Estimates, from a fitted model

Columns: ML-estimated atomic volume [Å³]; ML-estimated melting point [kelvin]; ML-estimated bulk modulus [GPa]; ML-estimated heat of formation [eV/atom]; ML-estimated Debye temperature θ_D [kelvin]
TiH5C5Br3 is 15.75 500 9.0 -0.23 187
tetragonal Sm2Ga8.8In0.2Ru5 (space group I4/mmm, no. 139) is 16.29 1500 139 -0.53 326
ordered K0.5Na1.5Se is 27.4 1200 23.8 -1.26 255
CuRbPH2O5 is 12.25 900 36.8 -1.78 329
SnZnRb2 is 39.5 800 14.9 -0.24 145
Cr1.09Ga0.91O3 is 9.83 2200 218 -2.34 629
Tb4Si2Te3O7 is 16.99 1800 96 -2.95 310
Sn2Mg5 is 24.7 960 41.2 -0.21 333
Zn2SiSe4 is 23.4 1300 48.6 -0.76 256
SrH4B2O6 is 8.98 890 54 -2.10 459
ZnGdB5O10 is 9.07 1500 178 -2.84 673
MgTe3P is 29.5 950 28.5 -0.41 174
FeH15Cl3N5 is 9.90 480 21.7 -0.49 356
Cu4NaV3O12 is 12.01 1200 76 -1.78 414
Yb8Ce3 (space group P-1) is 40.0 1000 16.7 -0.06 117
orthorhombic LaDy6N3O6 (space group Cmcm, no. 63) is 14.92 2200 144 -3.10 386
orthorhombic WSrBa2N4 (space group Fddd, no. 70) is 19.26 1700 74 -1.08 268
EuGe6N9 is 12.83 1800 151 -0.38 506
BiNaYb is 30.9 1200 31.6 -0.78 159
WDy2O6 is 12.65 2300 158 -3.27 404
AuHoP2S6 is 22.0 1100 32.9 -0.80 207
Mn6H15Li6S5As is 12.72 880 31.5 -0.50 366
Ag7Nd3P4 is 19.62 1400 84 -0.66 250
K6GeWS8 is 27.8 980 20.6 -1.19 201
Mo2CsBa3O9 is 17.99 1600 48.4 -2.69 250
AlSnPd5 is 15.40 1500 159 -0.66 309
Cu2Li3S4 is 16.22 980 49.4 -0.84 327
Er5Ba2Sb5O is 29.3 2100 59 -1.46 208
Sr3O4 is 16.31 1800 89 -2.72 379
VTeH6C2NO5 is 10.02 590 29.3 -0.89 305
Tl2SeCl6 is 27.1 670 20.4 -0.75 147
trigonal FeNi2SrH8 (space group P-3m1, no. 164) is 8.51 910 56 -0.25 440